Approximate values from a learned model for real and hypothetical materials (not first-principles results).

Calculations on HfSi2/InAlAs2 (110) with ML-DFT-r2SCAN yield an interface energy of 0.70 J/m².
With ML-DFT-r2SCAN, we obtain for Gd3Si5 on AlN(0001) an interface energy of 1.47 J/m².
Calculations on HfZn2/AlSb (001) with ML-DFT-r2SCAN yield an interface energy of 0.73 J/m².
Calculations on Re/GaSb (110) with ML-DFT-r2SCAN yield an interface energy of 1.40 J/m².
Calculations on NbS/InAlAs2 (001) with ML-DFT-r2SCAN yield an interface energy of 0.19 J/m².
Calculations on WGe2/Si (110), with Mo segregation with ML-DFT-r2SCAN yield an interface energy of 0.88 J/m².
With ML-DFT-r2SCAN, we obtain for Pd2Ga/CdZnTe2 (110) an interface energy of 0.85 J/m².
Calculations on Rh2Si/InAs (100) with ML-DFT-r2SCAN yield an interface energy of 1.05 J/m².
With ML-DFT-r2SCAN, we obtain for RuAl/AlGaSb2 (110) an interface energy of 0.75 J/m².
With ML-DFT-r2SCAN, we obtain for VPt/InAlAs2 (001) an interface energy of 0.85 J/m².
Calculations on Y2C/Ga2AsP (001) with ML-DFT-r2SCAN yield an interface energy of -1.84 J/m².
With ML-DFT-r2SCAN, we obtain for Cr3Ge/O-terminated diamond (111) an interface energy of -3.86 J/m².
Calculations on HfZn2/Si (100), with B segregation with ML-DFT-r2SCAN yield an interface energy of 0.59 J/m².
Calculations on HfOs/InGaP2 (110) with ML-DFT-r2SCAN yield an interface energy of 0.71 J/m².
With ML-DFT-r2SCAN, we obtain for Lu/ZnO (000-1) an interface energy of -7.10 J/m².
With ML-DFT-r2SCAN, we obtain for Nb5Si3/SiGe (110) an interface energy of 1.38 J/m².
Calculations on ReB2 on InAlAs2(001) with ML-DFT-r2SCAN yield an interface energy of 2.74 J/m².
Calculations on Ru2B3 on 3C-SiC(001) with ML-DFT-r2SCAN yield an interface energy of 1.59 J/m².
Calculations on Ta2AlC/ZnTe (001) with ML-DFT-r2SCAN yield an interface energy of 0.88 J/m².
With ML-DFT-r2SCAN, we obtain for TaNi2Ga/Cd2SeTe (110) an interface energy of 0.89 J/m².
Calculations on Ni4B3 on AlGaAs2(001) with ML-DFT-r2SCAN yield an interface energy of 1.32 J/m².
With ML-DFT-r2SCAN, we obtain for IrO2 on SiGe(001) an interface energy of -4.04 J/m².
With ML-DFT-r2SCAN, we obtain for YSe/N-terminated diamond (100) an interface energy of 1.76 J/m².
Calculations on Nb3Au2/InP (110) with ML-DFT-r2SCAN yield an interface energy of 0.22 J/m².
With ML-DFT-r2SCAN, we obtain for NiAs2 on ZnO(10-10) an interface energy of 1.47 J/m².
Calculations on CaAl2/AlGaN2 (10-10) with ML-DFT-r2SCAN yield an interface energy of 0.69 J/m².
Calculations on TiSb2/BAs (001) with ML-DFT-r2SCAN yield an interface energy of 0.98 J/m².
With ML-DFT-r2SCAN, we obtain for HfPt3/SiGe (110) an interface energy of 0.72 J/m².
Calculations on ErH2/AlN (000-1) with ML-DFT-r2SCAN yield an interface energy of 1.75 J/m².
Calculations on Hf2Ni/InP (100) with ML-DFT-r2SCAN yield an interface energy of -0.59 J/m².
Calculations on RhSn2/CdTe (110) with ML-DFT-r2SCAN yield an interface energy of 0.76 J/m².
Calculations on PdSn/GaN (0001) with ML-DFT-r2SCAN yield an interface energy of 1.66 J/m².